ML estimates for known or invented materials (not calculations).

Calculations on BaRuGa2Al (P4/mmm) with ML-r2SCAN meta-GGA yield a predicted VBM–CBM gap of 0.0 eV.

With ML-HSE06 hybrid DFT, we obtain for Ca2AlTaN4 (P2/m) a predicted VBM–CBM gap of 1.1 eV.

With ML-r²SCAN+rVV10, we obtain for Bi₂CuTc₄Te₁₁Cl (P2₁/m) a formation energy of -0.3 eV/atom.

With ML-HSE06 hybrid DFT, we obtain for La3FeO (Pm-3m) a predicted VBM–CBM gap of 0.0 eV.

With ML-r²SCAN+rVV10, we obtain for non-crystalline Ge₀.₄₅Ti₀.₃₄B₀.₂₁O₁.₈₉₅ (remark: a learned potential made the glass) a mass density ρ_m of 3.4 g/cc.

Calculations on P63/mmc WS2(0001) on I4/mcm SrS2(112), fit 3 with ML-r²SCAN+rVV10 with HSE06 band edges yield a valence band step from SrS₂ to WS₂ of -0.8 eV.

Calculations on Sr₃Ir₂O₉ (R-3c) with ML-r²SCAN and HSE06 yield a total (electronic + ionic) dielectric constant of 16.

With ML-r²SCAN and r²SCAN+rVV10, we obtain for Hg(NH3)CO3 (Pna21) a total (electronic + ionic) dielectric constant of 7.

Calculations on Bi₃B₂F₁₅ (Pnnm) with ML-r2SCAN meta-GGA yield a total (electronic + ionic) dielectric constant of 11.

With ML-r²SCAN+rVV10, we obtain for the (10-1) facet of ClBr (C2/c) a valence band maximum below the vacuum level of 6.7 eV.

Calculations on K₃LuF₆ (P2₁/c) with ML-r2SCAN meta-GGA yield an average lattice thermal conductivity κ_L at 300 K without isotope scattering (Boltzmann transport equation, r2SCAN) of 0.7 W/m-K.

Calculations on the (10-1) surface of InAlS3 (Cc) (from the bulk band edges) with ML-r²SCAN+rVV10 yield a valence band maximum below the vacuum level of 6.7 eV.

Calculations on C₈Li₈HoClO₉ (P-1) with ML-r²SCAN+rVV10 yield an effective mass of electrons of 4 m_0.

With ML-r²SCAN with HSE06 band edges, we obtain for a gadolinium vacancy in Ca₇Hf(GdO₃)₆ (R-3) (remark: further charges may be stable) an acceptor level (0/1-) above E_v of 1.2 eV.

With ML-r2SCAN meta-GGA, we obtain for CaCoZnP (P4/nmm) a formation energy of -0.6 eV/atom.

Calculations on La₂ScAlO₆ (P2₁/c) with ML-HSE06 hybrid DFT yield an ε_inf of 4.3.